Approximate values: calculated results with some random noise added.

The approximate HSE06 data give the binding energy of the complex (positive if bound) for Al_Si¹⁻ + Fᵢ¹⁻ → (Al_Si-Fᵢ)²⁻ for Al_Si-Fᵢ in quartz (O₂Si) (P3₂21) (remark: Al_Si–F_i can rearrange into a lower defect; F_i can rearrange into a lower defect) as -1.15 eV.
The short answer is that the approximate HSE06 binding energy of the complex (positive if bound) for Fermi energy at the valence band edge for O on As's site next to Si on Al's site in zinc-blende AlAs (F-43m) is about -0.34 eV.
At the approximate HSE06 level, the binding energy of the complex (positive if bound) for N_O¹⁻ + Hᵢ¹⁺ → (N_O-Hᵢ)⁰ for N_O-Hᵢ in cubic O₃Sc₂ is 1.23 eV.
[approximate HSE06] The binding energy of the complex (positive if bound) for Si_B¹⁺ + Si_B¹⁺ → (Si_B-Si_B)²⁺ for Si_B-Si_B in c-AsB is -0.49 eV.
This section concerns a vacancy of Hf next to a vacancy of O in HfZrO4 (Pc, an ordered alloy) (remark: the host may rearrange around v_Hf–v_O(+1); the host may rearrange around v_Hf(-1); v_Hf can rearrange into a lower defect), whose binding energy of the complex (positive if bound) for V_Hf¹⁻ + V_O²⁺ → (V_Hf-V_O)¹⁺ in approximate HSE06 is 2.3 eV.
For the binding energy of the complex (positive if bound) for Mn_Ga¹⁺ + V_N¹⁺ → (Mn_Ga-V_N)²⁺ for Mn on Ga's site next to a vacancy of N in wurtzite GaN (P63mc), the approximate HSE06 value is -0.20 eV.
With exchange and correlation described by approximate HSE06, the binding energy of the complex (positive if bound) for Ca_Zr⁰ + Ta_Zr¹⁺ → (Ca_Zr-Ta_Zr)¹⁺ for Ca_Zr-Ta_Zr in monoclinic O₂Zr (remark: the host may rearrange around Ca_Zr–Ta_Zr(+1); the host may rearrange around Ca_Zr(0)) is 0.2 eV.
For the binding energy of the complex (positive if bound) for Fermi energy at mid-gap for Al_Ga-Sc_Ga in GaN, the approximate HSE06 value is 0.26 eV.
The approximate PBE0 binding energy of the complex (positive if bound) for F_O¹⁺ + V_Al³⁻ → (F_O-V_Al)²⁻ for F on O's site next to a vacancy of Al in rhombohedral LaAlO3 (R-3c) is 1.1 eV.
